# ML estimates for known or invented materials

| Compound | Space group | System | Method | Remark | Result |
|---|---|---|---|---|---|
| Ga$_{0.875}$In$_{0.125}$As–In$_{0.6875}$Al$_{0.3125}$As$_{0.5}$P$_{0.5}$ heterointerface, coherently strained to (001)-oriented GaAs$_{0.75}$P$_{0.25}$ | - | - | ML-HSE06+SOC | this method failed a lab check | band offset CBM(In$_{0.6875}$Al$_{0.3125}$As$_{0.5}$P$_{0.5}$) − CBM(In$_{0.125}$Ga$_{0.875}$As) 0.16 eV |
| BaSiF$_6$(11-20) (R-3m)/Ge$_2$Sb$_2$Te$_5$(0001) (P-3m1) stack | - | - | ML-r²SCAN+rVV10 | this method failed a lab check | work of separation 0.23 J/m2 |
| CoNi3Ge4 | Pm | (011) surface | ML-RPBE | - | ΔE$_{ads}$(CO) at the RPBE level -1.39 eV |
| TaCr2 on Si(111), with segregated Te | - | - | ML-r2SCAN | - | energy per unit interface area 0.92 J/m2 |
| amorphous Ge46Se48Te6 | - | - | ML-r²SCAN+rVV10 | a learned potential made the glass | mass density (ρ) 4.78 g cm⁻³ |
| K$_3$La$_2$V$_3$O$_{12}$ | No. 15 | - | ML-r2SCAN | - | B$_0$ 56 GPa |
| Fe(110) (Im-3m)/CaCd$_2$As$_2$(0001) (P-3m1) stack | - | - | ML-r²SCAN+rVV10 | this method failed a lab check | work of separation 1.95 J/m2 |
| MnCu$_5$Ge$_3$ | No. 162 | - | ML-r2SCAN | - | formation energy per atom 0.06 eV per atom |
| PbTiO3 | P4mm | Ta on Ti's site, in the growth that favours it most | ML-r²SCAN with HSE06 band edges | further charges may be stable | defect formation energy at mid-gap -0.14 eV |
| Ti$_3$Cu$_4$ deposited on AlN(10-10) | - | - | ML-r²SCAN with HSE06 band edges | this method failed a lab check | n-SBH 2.38 eV |
| Cu$_4$Si$_3$Ir$_2$ | No. 83 | - | ML-r2SCAN | - | room-temperature resistivity 26.1 uOhm cm |
| CaAg$_8$Zn$_4$ | No. 194 | - | ML-r2SCAN | - | B$_0$ 87 GPa |